Machine-learning estimates, not calculations

When P6/mmm YCo₅ (101̄0) deposited on P6/mmm TiB₂ (101̄1) is calculated with surrogate r²SCAN+rVV10, the work of separation (WoS) is 4.17 J/m2.